## Al5P3Te3 (No. 9), Be_Al
an ML model of the study of a defect (r²SCAN, against HSE06's band edges) results
remark: further charges may be stable
defect's formation energy in mid-gap, under the growth that favours it: 0.3 eV

## Tm2Hf2S3O4 (P-1), Al on Hf's site, in the growth that favours it most
ML-r²SCAN+rVV10 with HSE06 band edges results
remark: further charges may be stable
formation energy with Fermi level in mid gap: 1.4 eV

## scandium tellurate (No. 150), Sb_Te, in the growth that favours it most
ML-r²SCAN with HSE06 band edges results
remark: further charges may be stable
formation energy with Fermi level in mid gap: 0.4 eV

## lithium monosilicide (No. 15), C_Si, in the growth that favours it most
ML-r²SCAN with HSE06 band edges results
remark: further charges may be stable
formation energy with Fermi level in mid gap: 2.2 eV

## Hf2SeS6 (C2/m), Re on Hf's site, in the growth that favours it most
ML-r²SCAN+rVV10 with HSE06 band edges results
remark: further charges may be stable
formation energy with Fermi level in mid gap: 0.9 eV

## Ba2SrTeO6 (R-3), Gd on Sr's site, in the growth that favours it most
ML-r²SCAN with HSE06 band edges results
remark: further charges may be stable
formation energy with Fermi level in mid gap: -0.4 eV

## HgIn4P4S (No. 160), Mg_In, in the growth that favours it most
ML-r²SCAN+rVV10 with HSE06 band edges results
remark: further charges may be stable
formation energy with Fermi level in mid gap: 1.5 eV

## strontium gallium oxide (Sr5Ga6O14) (No. 36), Ag_Ga
an ML model of the study of a defect (r²SCAN, against HSE06's band edges) results
remark: further charges may be stable
defect's formation energy in mid-gap, under the growth that favours it: 2.1 eV

## cadmium beryllium telluride (Cd7BeTe8) (No. 216), Na_i
an ML model of the study of a defect (r²SCAN+rVV10, against HSE06's band edges) results
remark: further charges may be stable
defect's formation energy in mid-gap, under the growth that favours it: 0.4 eV

## lithium thallium yttrium sulfide (LiTlY2S4) (No. 63), Ir_S, in the growth that favours it most
ML-r²SCAN+rVV10 with HSE06 band edges results
remark: further charges may be stable
formation energy with Fermi level in mid gap: 3.2 eV

## Cu2HfO4 (P21/c), Cu vacancy, in the growth that favours it most
ML-r²SCAN with HSE06 band edges results
remark: further charges may be stable
formation energy with Fermi level in mid gap: 1.3 eV

## C8H8DyNO9 (No. 2), V_O, in the growth that favours it most
ML-r²SCAN with HSE06 band edges results
remark: further charges may be stable
formation energy with Fermi level in mid gap: 1.8 eV

## cubic perovskite cesium magnesium fluoride, Cs_Mg, in the growth that favours it most
ML-r²SCAN with HSE06 band edges results
remark: further charges may be stable
formation energy with Fermi level in mid gap: 2.1 eV

## indium aluminum phosphide (In3AlP4) (No. 121), Cu_In
an ML model of the study of a defect (r²SCAN, against HSE06's band edges) results
remark: further charges may be stable
defect's formation energy in mid-gap, under the growth that favours it: 1.4 eV

## cesium phosphide (Cs3P7) (No. 8), V_P, in the growth that favours it most
ML-r²SCAN+rVV10 with HSE06 band edges results
remark: further charges may be stable
formation energy with Fermi level in mid gap: 1.3 eV

## SnSe (P-1), Sn vacancy, in the growth that favours it most
ML-r²SCAN+rVV10 with HSE06 band edges results
remark: further charges may be stable
formation energy with Fermi level in mid gap: 0.5 eV

## MgGa2GeN4 (I-42m), Li on Mg's site, in the growth that favours it most
ML-r²SCAN with HSE06 band edges results
remark: further charges may be stable
formation energy with Fermi level in mid gap: 1.5 eV

## Cd2SnSiP4 (I-4), Si on Sn's site, in the growth that favours it most
ML-r²SCAN+rVV10 with HSE06 band edges results
remark: further charges may be stable
formation energy with Fermi level in mid gap: 0.1 eV

## calcium aluminum vanadium oxide (Ca2AlVO6) (No. 9), Vac_Al, in the growth that favours it most
ML-r²SCAN with HSE06 band edges results
remark: further charges may be stable
formation energy with Fermi level in mid gap: 3.3 eV

## Mn2Cd4AsO8 (P4/m), Ni on Cd's site, in the growth that favours it most
ML-r²SCAN with HSE06 band edges results
remark: further charges may be stable
formation energy with Fermi level in mid gap: 0.4 eV

## Ho3ONSe2 (No. 12), V_N, in the growth that favours it most
ML-r²SCAN with HSE06 band edges results
remark: further charges may be stable
formation energy with Fermi level in mid gap: 0.0 eV

## magnesium diselenite (No. 60), Cl_O, in the growth that favours it most
ML-r²SCAN with HSE06 band edges results
remark: further charges may be stable
formation energy with Fermi level in mid gap: 2.4 eV

## lithium magnesium zinc nitride (Li4MgZn3N4) (No. 44), Al_Zn, in the growth that favours it most
ML-r²SCAN with HSE06 band edges results
remark: further charges may be stable
formation energy with Fermi level in mid gap: 0.2 eV

## aluminum titanate (No. 63), Ni_Ti, in the growth that favours it most
ML-r²SCAN with HSE06 band edges results
remark: further charges may be stable
formation energy with Fermi level in mid gap: 1.6 eV